Crystal; Symmetry; Case; Functional; Remark; Result
NaCu₆Se₄; R3̄m, no. 166; (101̄0)-oriented surface; ML-r2SCAN; -; work function 4.73 eV
AlO₁.₀₃₆N₀.₃₀₉ glass; -; -; an ML model of a learned potential; -; density 2.98 g/cm³
Sc₃Rh gate on a-ZrO₂; -; -; ML-r2SCAN; a learned potential made the glass; unrelaxed work of separation 4.33 J/m²
GaInO3; R-3; O vacancy; ML-DD-RSH-CAM; further charges may be stable; transition level above valence band (+1/0) 3.85 eV
BiCu₂O₂(AsO₄); Pnma, no. 62; -; ML-r2SCAN; -; predicted band gap 1.33 eV
Ge₃W₃Se₅S₁₀; C2/c, no. 15; -; ML-HSEsol; -; static permittivity 6.6
Cu₂ZnGeS₄; I4̄, no. 82; -; ML-r2SCAN; -; electronic permittivity by r2SCAN 8.2
As₂₆Te₃₉Se₃₅ glass; -; -; ML-r2SCAN+rVV10; a learned potential made the glass; density 5.03 g/cm³
TiV14InAg3Mo; P-1; -; ML-r2SCAN; -; energy of formation 0.06 eV/atom
Cd2TeS; R3m; (02-21) surface; ML-r2SCAN; -; surface energy 0.37 J/m2
Si₅Te₆₇S₂₈ glass; -; -; ML-r2SCAN+rVV10; a learned potential made the glass; formation energy 0.03 eV/atom
La6Ti14Nb2Ag2N17; P21/c; (001) surface; ML-r2SCAN; -; surface energy 0.96 J/m2
B₂₇-TiB(001) on a cubic strontium oxide (100) substrate, coincidence cell 2; -; -; ML-r2SCAN+rVV10; this method failed a lab check; work of separation 1.45 J/m²
B11H8FN3O; P21/c; -; ML-r2SCAN+rVV10; -; mean electron mass 4.9 m_e
Ca₂TiGaW₃O₁₁; P2₁2₁2₁, no. 19; -; ML-HSE06; -; predicted band gap 1.35 eV
BaS₃; P4̄2₁m, no. 113; (301)-oriented surface; ML-r2SCAN+rVV10; -; ionization energy 4.64 eV
ZrMo₂/β-Ga₂O₃(001); -; -; ML-r2SCAN; -; interface energy -1.97 J/m²
CaFe₂Ga; Pnma, no. 62; (201)-oriented surface; ML-r2SCAN; -; surface energy 1.18 J/m2
ScGa/InAlP₂(001); -; -; ML-r2SCAN with HSE06 band edges; this method failed a lab check; electron barrier 0.85 eV
Ca₂Rh₄ZnSb₃; P4̄m2, no. 115; -; ML-r2SCAN; -; shear modulus 26.3 GPa
Sr₃ZnSn₃; P4/mmm, no. 123; (110)-oriented surface; ML-PBEsol; -; work function 3.29 eV
CeYAl₂O₆; R32, no. 155; -; ML-r2SCAN+U; -; mean electron mass 15.5 m_e
bcc W; -; Se in dilute solid solution; ML-r2SCAN; -; heat of solution from its element 3.00 eV
Ca₅ScTi₆VO₂₁; P2₁/c, no. 14; -; ML-r2SCANh; -; energy of formation -3.40 eV/atom
a-Sn₀.₆Sm₀.₄O₁.₁N₀.₄₇ on 4H-SiC; -; -; ML-r2SCAN with hybrid band edges; "a learned potential made the glass; this method failed a lab check; 4f levels left out"; electron barrier -1.41 eV
Y₂SiAuC; P4/mmm, no. 123; -; ML-r2SCAN; -; bulk modulus 111 GPa
non-crystalline W₈₅Ge₉Sb₆; -; -; ML-r2SCAN+rVV10; a learned potential made the glass; Young's modulus 190 GPa
monoclinic yttrium oxyorthogermanate (110)/cubic aluminum phosphide (110) interface; -; -; ML-r2SCAN+rVV10 with HSE06 band edges; -; valence offset (film less substrate) -2.53 eV
R-3m NaN3(01-12) on Pm-3m BaSnO3(100); -; -; ML-r2SCAN+rVV10 with HSE06 band edges; -; valence offset (film less substrate) 0.52 eV
C₁₇H₁₃NO₃; P1̄, no. 2; nitrogen vacancy; ML-r2SCAN+rVV10 with HSE06 band edges; further charges may be stable; transition level above valence band (+1/0) 0.27 eV
Ni alloyed with Y (T = 900 K); -; -; ML-r2SCAN; -; free energy of segregation to grain boundaries -1.66 eV
Ca₈LaIn₄Ga₇; Cmmm, no. 65; -; ML-r2SCAN; -; plasma frequency 3.59 eV